Predictions of a model fitted to DFT for possibly hypothetical materials (not simulated directly):

We ran ML-r2SCAN+rVV10 on intermetallic Y₂CdCa [R3̄m, no. 166] and found that its imaginary part of the interband dielectric function at 1.25 eV is 22.0. We ran ML-r²SCAN on Y₂Sc₃In₃Te₆Se₄ [P1̄, no. 2] and found that its E_b (hole polaron) is 20.7 meV. When the barium indium phosphide Ba₄In₂P [I4/mmm, no. 139] is calculated with ML-r²SCAN, the Debye sound velocity v_D is 1.73 km/s. We ran ML-r2SCAN with HSE06 band edges on Na-site Ta (TaNa) in NaSrPO₄ [P6₁, no. 169] (in the growth that favours it most) (remark: further charges may be stable) and found that its formation energy (charge +2, Fermi level at VBM) is -4.88 eV. We ran ML-HSE06+SOC on an In₀.₅₆₂₅Al₀.₄₃₇₅As/GaAs heterostructure, pseudomorphic on GaAs₀.₃₁₂₅Sb₀.₆₈₇₅(001) and found that its predicted E_g(second layer) is 0.474 eV. We ran ML-r2SCAN+rVV10 shifted to the HSE06 gap on CsRbC2O4 [Pnma] and found that its direct optical absorption onset E_onset at 1 μm⁻¹ is 6.00 eV. We ran ML-r2SCAN shifted to the HSE06 gap on LaCuOIr [P4/nmm, no. 129] and found that its index of refraction along c at a wavelength of 589 nm is 3.75. We ran ML-r²SCAN on YMn2O4 [I41/amd] and found that its energy of the lowest non-ferromagnetic order relative to the ferromagnetic state is -47 meV per magnetic atom.